AlTaO4 in P2/c was studied in ML-DFT (r2SCAN), where its strongest infrared line equals 550 cm-1.